Machine-learning estimates, not calculations

Compound	Method	Ideal work of separation (W_sep) [J/m²]
I4/mcm Ta5Si3(110) on Pm-3m Sr3SnO(100)	ML-predicted r2SCAN+rVV10	1.97